Neural-network predictions for materials that may not exist (not simulated directly):

When Al₄Pt₃RhY₂ [C2/m] is calculated with ML-DFT-r2SCAN, the formation energy is -1.17 eV per atom.
We ran ML-DFT-r2SCAN on InNPa [Cmcm] and found that its shear modulus is 50 GPa.
We ran ML-DFT-r2SCAN on a CuIrNi₆(010) slab [Cmmm] and found that its adsorption energy of NH3 by r2SCAN is -0.96 eV.
We ran ML-DFT-PBEsol on CoNi [Pm3̄m] and found that its resistivity at 300 K is 2.10 μΩ cm.
When O₁₂Pb₇Sn [Pnma] is calculated with ML-GW (G₀W₀@r2SCAN), the predicted band gap is 2.23 eV.
We ran ML-DFT-r2SCAN on HfO₁₂Ti₃Zr₂ [Pmm2] and found that its electronic permittivity by r2SCAN is 5.61.
When MgP7 [Im-3m] is calculated with ML-DFT-r2SCAN, the bulk modulus is 66 GPa.
We ran ML-HSE06 + spin-orbit coupling on a Ga₀.₅In₀.₅P/Ga₀.₈₁₂₅Al₀.₁₈₇₅As heterostructure grown on GaAs(110) (remark: this method failed a lab check) and found that its hole barrier from the first layer into the second is -0.36 eV.
When a Ga₀.₈₁₂₅In₀.₁₈₇₅Sb/Ga₀.₁₂₅In₀.₈₇₅As heterostructure grown on In₀.₆₂₅Al₀.₃₇₅As(001) is calculated with ML-HSE06 + spin-orbit coupling (remark: this method failed a lab check), the electron barrier from the first layer into the second is -0.90 eV.
We ran ML-DFT-r2SCAN on AsRuSe [P2₁] and found that its electronic permittivity by r2SCAN is 18.4.
We ran ML-r2SCAN+rVV10 on Au₂HgS₂ [P6₃] and found that its predicted band gap is 1.43 eV.
When a Ga₀.₃₇₅In₀.₆₂₅P/AlSb heterostructure grown on InP(001) is calculated with ML-HSE06 + spin-orbit coupling (remark: this method failed a lab check), the electron barrier from the first layer into the second is 0.48 eV.